Learned estimates of DFT results for real and hypothetical materials (not first-principles results).

ML-r²SCAN+rVV10 run on C4H8Au2CoO2 [C2/c, No. 15], at 300 K finished: lattice thermal conductivity at a grain size of 100 nm = 1.39 W/(m·K)
ML-r2SCAN run on AgInCr4S8 [F-43m], at 300 K finished: lattice thermal conductivity at a grain size of 100 nm = 3.82 W/(m·K)
ML-r2SCAN run on PdZnCuO4 [Imma, No. 74], at 300 K finished: lattice thermal conductivity at a grain size of 100 nm = 10.8 W/(m·K)
ML-r2SCAN run on Ca2BaF6 [I4/mmm, No. 139], at 300 K finished: lattice thermal conductivity at a grain size of 100 nm = 2.77 W/(m·K)